Crystal, Symmetry, Method, Result
ScTaIrO₆, "P4₂nm, No. 102", ML-r²SCAN+U shifted to the HSE06 gap, direct absorption at 589 nm 10 per μm
Si₅H₄FNO₃, "Pna2₁, No. 33", ML-r²SCAN+rVV10, distance to the next valence band 0.00 eV
Li₂LaBO₄, "I-42m, No. 121", ML-HSE06, estimated least direct gap 6.1 eV
CaAuBi, "P-6m2, No. 187", ML-r²SCAN+rVV10, daylight through a 10 nm film 18 %
Tb3Ag2Ge4, C2/m, ML-r2SCAN, interband ε2 (0.75 eV) 27
CsSmZnS₃, "Cm, No. 8", ML-r²SCAN+rVV10, bulk over shear modulus 1.7
HfMo₂Al₂, "P4/mbm, No. 127", ML-r2SCAN, log moment slope with log volume 4.8
radium oxide, "P6₃/mmc, No. 194", ML-r²SCAN and r²SCAN+rVV10, electronic polarisability 5.9 Å³ per formula unit
Ag₃ZnIn, "P2₁/m, No. 11", ML-r2SCAN, mean interband ε2 from 800 to 2500 nm 45
La₈Zn₃Ga₃Pd₁₂Rh, "P4/mmm, No. 123", ML-r2SCAN, estimated band gap with spin-orbit coupling 0.0 eV
Zr4ZnC2As, P-6m2, ML-r2SCAN, interband ε2 (3 eV) 13
ScMg2PtIn, I4mm, ML-r2SCAN, width of hyperbolic range 0.00 eV